Surrogate-model predictions for known or invented materials

Compound; Space group; System; Method; Remark; Trap level Et − Ev (0/-) [eV]
beta-In2S3; -; magnesium replacing indium (Mg_{In}); ML-r2SCAN with HSE06 band edges; further charges may be stable; 0.5
LiGeBO4; I-4; P on O's site; ML-r2SCAN with HSE06 band edges; further charges may be stable; 4.3